* Fe40 Ti1 Zn7 in P4̄2m: ML-r²SCAN formation energy from the elements 0.0 eV atom⁻¹
* F1 O2 Sn2 in I4/mmm: ML-r2SCAN+rVV10 formation energy from the elements -1.7 eV atom⁻¹